Every entry in this file is a machine-learned estimate of what the listed functional would return, not a calculated or measured result. Some random noise has been added.

ML-HSE06 | a single MgBe3V defect in Ge (Fd-3m) | cluster binding energy (isolated neutral vacancy and dopants minus the neutral cluster) | 2.81 eV
With the ML-HSE06 functional, the binding energy (neutral pair relative to its separate neutral parts, positive if bound) for Br on a host lattice site in the first coordination shell of Pt occupying one Si site in Si (Fd-3m) works out to 2.19 eV.
Next is a complex of Ge occupying one In site and Si on the P sublattice at nearest-neighbour separation in zinc-blende InP, where ML-HSE06 puts the binding energy (separated minus paired, all defects neutral) at 2.09 eV.
System: N on the Si sublattice at the plane of contact between VRh3 and SiGe(001) (remark: an idealized interface); functional: ML-r2SCAN; interfacial segregation energy: -1.9 eV.
For the work of separation (relaxed separated slabs minus the joined interface, per unit area, with the impurity on its preferred side) for the Sn(100)/WSi2(001) (molybdenum disilicide structure) boundary decorated with 5.8 atoms/nm² of N (remark: not checked against measurements), the ML-r2SCAN value is 0.9 J/m2.
The entry for interstitial Co in the first coordination shell of an interstitial W atom in Al2O3 (R-3c) (remark: all defects neutral) records the ML-HSE06 defect-defect binding energy as 1.0 eV.
Property: binding energy (energy released when two neutral defects form a neutral pair); system: a single vanadium interstitial adjacent to Cu on the Si sublattice in SiGe, ordered as zinc blende (the real alloy is random); ML-HSE06 value: 2.3 eV.
The entry for one Fe atom in an interstitial position in the interfacial region of amorphous Sc0.9Hf0.1O1.55/Si(001) (remark: an idealized interface; a learned potential made the glass) records the ML-r2SCAN bulk-to-interface transfer energy (dopant energy at the best interface site minus that in the semiconductor) as 0.27 eV.
The ML-HSE06 number for the pair binding energy (neutral charge states, negative if unbound) of the nearest-neighbour configuration of the In_Cd substitutional defect and Mo at a site normally held by Cd in zinc-blende CdTe is 0.6 eV.
